About these data: all values are estimated by a machine-learned model of the named method and are neither calculated nor measured. Some random noise has been added.

The short answer is that the estimated hybrid DFT (HSE06) pairing energy for neutral pair from neutral constituents (positive if bound) for the sulfur–bromine complex (S$_{\mathrm{i}}$–Br$_{\mathrm{Ge}}$) in diamond-cubic germanium is 2.3 eV.
Within estimated hybrid DFT (HSE06), the E<sub>bind</sub> (neutral pair from neutral constituents, positive means attraction) for Pt on Ge's site next to interstitial Cu in zinc-blende SiGe (F-43m, an ordered alloy) comes to about 1.6 eV.
Applied to one chlorine atom in an interstitial position added to a dopant-vacancy complex of composition NV in Ge, estimated hybrid DFT (HSE06) gives the interstitial binding energy (relative to the existing neutral cluster and a distant neutral interstitial, positive if bound) as about 3.0 eV.
For a fluorine–sulfur defect pair (F_Si–S_i) in diamond cubic silicon (Fd-3m, no. 227), estimated hybrid DFT (HSE06) gives the complex binding energy (neutral defects, > 0 is attractive) as 3.6 eV.
For reference, the estimated hybrid DFT (HSE06) binding energy (neutral pair from neutral constituents, isolated defects minus complex) for a ruthenium–manganese defect pair (Ru(Ge)–Mn(i)) in diamond-cubic germanium (Fd-3m, cubic) is 1.7 eV.
According to estimated hybrid DFT (HSE06), the stepwise interstitial binding energy for the defect in Si-I made by adding an extra nickel atom between lattice sites to a vacancy decorated with three Ga on adjacent substitutional sites (remark: all defects neutral) equals 1.9 eV.
The estimated hybrid DFT (HSE06) result for the association energy (neutral defects, isolated defects minus complex) of a Cr interstitial adjacent to Zn at a substitutional site (Cr<sub>i</sub>–Zn<sub>Ge</sub>) in diamond-cubic germanium is about 1.7 eV.
